Machine-learning estimates, not calculations

Cu (111)/TiB (101) interface
functional: ML-r2SCAN+rVV10
remark: this method has passed no lab check, and failed one on pairs that react
reversible work per unit area to separate the interface into two free surfaces: 3.07 J/m^2

trigonal Ag2F (01-11) on a NaCl-type HoS (100) substrate
functional: ML-r2SCAN+rVV10
work per unit area to separate the interface into two free surfaces: 2.18 J/m^2

CrB-type TaB (010) on a tetragonal MoO2 (100) substrate
functional: ML-r2SCAN+rVV10
work per unit area to separate the interface into two free surfaces: 3.55 J/m^2

B2 SmRh (111) on a cubic AlSb (110) substrate
functional: ML-r2SCAN+rVV10
remark: this method failed a lab check: work of separation
work per unit area to separate the interface into two free surfaces: 2.26 J/m^2

cubic ScPt3 (111) on a tetragonal PdHg (110) substrate
functional: ML-r2SCAN+rVV10
work per unit area to separate the interface into two free surfaces: 2.74 J/m^2

Zn (0001)/4H-structured SiC (10−10) interface
functional: ML-r2SCAN+rVV10
remark: this method failed its lab check
reversible work per unit area to separate the interface into two free surfaces: 2.01 J/m^2

orthorhombic CoB (001) on an orthorhombic Cu3Ge (001) substrate
functional: ML-r2SCAN+rVV10
work per unit area to separate the interface into two free surfaces: 3.35 J/m^2

I4/mcm Ta2Ni(110) on P-3m1 MgO2H2(0001)
functional: ML-r2SCAN+rVV10
remark: this method failed a lab check: work of separation
work per unit area to separate the interface into two free surfaces: 1.01 J/m^2

CsCl-type HoMg (110) on a monoclinic GdNbO4 (010) substrate
functional: ML-r2SCAN+rVV10
remark: this method failed a lab check: work of separation
work per unit area to separate the interface into two free surfaces: 1.57 J/m^2

B2 PrCd (111) on an orthorhombic ScSi (001) substrate
functional: ML-r2SCAN+rVV10
work per unit area to separate the interface into two free surfaces: 1.89 J/m^2

Pm-3m HoRh(110) on Fm-3m ErSb(100)
functional: ML-r2SCAN+rVV10
work per unit area to separate the interface into two free surfaces: 1.75 J/m^2

I4/mmm TiGa3(112) on Pnma InSbS3(001)
functional: ML-r2SCAN+rVV10
remark: this method failed a lab check: work of separation
work per unit area to separate the interface into two free surfaces: 0.83 J/m^2

cubic TaIr3 (100) on a cubic KZnF3 (100) substrate
functional: ML-r2SCAN+rVV10
remark: this method failed a lab check: work of separation
work per unit area to separate the interface into two free surfaces: 1.93 J/m^2

TiSi2 (001) (Fddd) on a cubic Ge (111) substrate
functional: ML-r2SCAN+rVV10
remark: this method failed a lab check: work of separation
work per unit area to separate the interface into two free surfaces: 1.91 J/m^2

tetragonal Ti5Se4 (110) on an orthorhombic GeS (100) substrate
functional: ML-r2SCAN+rVV10
remark: this method failed a lab check: work of separation
work per unit area to separate the interface into two free surfaces: 0.63 J/m^2

P63/mmc Ta2AlC(0001) on P63mc CdS(0001)B
functional: ML-r2SCAN+rVV10
remark: this method failed a lab check: work of separation
work per unit area to separate the interface into two free surfaces: 3.61 J/m^2